Output of a DFT surrogate:

When Zr6Si14Rh29Au6Br3 (#166) is calculated with ML-r²SCAN, the formation energy is -0.81 eV/atom.
When NiAl(110)/anti-rutile-type Ti2N(111) is calculated with ML-r2SCAN+rVV10 (remark: this method failed a lab check), the work of separation is 2.71 J/m².
We ran ML-HSE06+SOC on In0.3125Ga0.6875As0.4375Sb0.5625/MgSe on GaSb(110) (remark: this method failed a lab check) and found that its hole barrier from the first layer into the second is 2.21 eV.
We ran ML-HSE06+SOC on the InxGa1−xP (x = 0.5625)/InxGa1−xP (x = 0.4375) interface on a (001) AlAs0.875Sb0.125 substrate (remark: this method failed a lab check) and found that its hole barrier from the first layer into the second is -0.04 eV.
When Na2Rb2IrO4 (C2/m) is calculated with ML-HSE, the estimated band gap is 2.17 eV.
We ran ML-r²SCAN on Mg2Al5AsPd5Rh6 (#107) and found that its estimated band gap is 0.00 eV.
When PbB12O19 (P63/mmc) is calculated with ML-HSE, the electronic permittivity is 2.61.
We ran ML-r²SCAN on YBaSi4 (#55) and found that its estimated band gap is 0.00 eV.